Task: estimate the ML-r²SCAN result for ZnSi2O5 (C2/m).
Answer: average electron effective mass 0.5 m_e

Q: What does ML-r²SCAN+rVV10 give for CsAg2TaS4 (Ama2)?
A: The average electron effective mass is 2.4 m_e.